Estimates for ideal, clean interfaces

| Compound | Theory | Remark | Work of separation [J/m²] |
|---|---|---|---|
| α-Pt₂Si (112)/rock-salt TbTe (100) interface | estimated r2SCAN+rVV10 | - | 1.87 |
| A15 Nb₃Te (100)/cubic HfC (100) interface | estimated r2SCAN+rVV10 | - | 2.93 |
| P63/mmc AuSn(10-11) on F-43m NiMnSb(100) | estimated r2SCAN+rVV10 | - | 2.38 |
| tetragonal CrO₂ (100)/cubic GaN (110) interface | estimated r2SCAN+rVV10 | this method failed a lab check: work of separation | 1.13 |
| fcc Co (111)/tetragonal Zr₃Te (101) interface | estimated r2SCAN+rVV10 | - | 3.01 |
| Pm-3m LaCd(111) on Pnma SrIn2O4(100) | estimated r2SCAN+rVV10 | this method failed a lab check: work of separation | 3.14 |
| trigonal Ti₆O (0001)/hexagonal BaAg₅ (0001) interface | estimated r2SCAN+rVV10 | - | 3.12 |
| CuZn (110)/VB (111) stack | estimated r2SCAN+rVV10 | this method has passed no lab check, and failed one on pairs that react | 3.41 |